Machine-learning estimates, not calculations

Crystal & Symmetry & System & Method & Result \\
\hline
monoclinic Ga$_{2}$O$_{3}$ & - & complex of a Be-for-Ga substitution and a P-for-Ga substitution & estimated hybrid DFT (HSE06) & binding energy E$_{b}$ for Be$_\text{Ga}^{0}$ + P$_\text{Ga}^{2+}$ → (Be$_\text{Ga}$–P$_\text{Ga}$)$^{2+}$ (> 0 is attractive) 0.26 eV \\
HfZrO4 & Pc & Ga on Hf's site next to Na on Hf's site, an ordered alloy & ML-predicted hybrid DFT (HSE06) & binding energy E$_{b}$ for Ga$_\text{Hf}^{-}$ + Na$_\text{Hf}^{3-}$ → (Ga$_\text{Hf}$–Na$_\text{Hf}$)$^{4-}$ (> 0 is attractive) -0.2 eV \\
Al$_{5}$O$_{12}$Y$_{3}$ & Ia$\bar{3}$d, no. 230 & diffusion of interstitial Co, garnet, charge state +2 & estimated DFT (r2SCAN) & migration barrier 0.83 eV \\
GaInO$_{4}$Zn & P2/m, no. 10 & complex of a N-for-O substitution and the Mn interstitial, atomically ordered alloy & ML-estimated hybrid DFT (HSE06) & binding energy E$_{b}$ for N$_\text{O}^{-}$ + Mn$_\text{i}^{2+}$ → (N$_\text{O}$–Mn$_\text{i}$)$^{+}$ (> 0 is attractive) 1.52 eV \\
α-quartz O$_{2}$Si & P3$_{2}$21, no. 154 & complex of a N-for-O substitution and a Te-for-O substitution & estimated hybrid DFT (HSE06) & binding energy E$_{b}$ for neutral pair from neutral constituents (> 0 is attractive) 0.73 eV \\
4H-CSi & - & complex of the K interstitial and the Na interstitial & ML-estimated hybrid DFT (HSE06) & binding energy E$_{b}$ for K$_\text{i}^{+}$ + Na$_\text{i}^{+}$ → (K$_\text{i}$–Na$_\text{i}$)$^{2+}$ (> 0 is attractive) -0.25 eV \\
AlN & - & diffusion of interstitial Fe, charge state +3 & ML-estimated DFT (r2SCAN) & migration barrier 2.09 eV \\
HfO$_{2}$ & Pca2$_{1}$, no. 29 & complex of a B-for-Hf substitution and the Be interstitial & estimated hybrid DFT (HSE06) & binding energy E$_{b}$ for B$_\text{Hf}^{2-}$ + Be$_\text{i}^{0}$ → (B$_\text{Hf}$–Be$_\text{i}$)$^{2-}$ (> 0 is attractive) 1.79 eV \\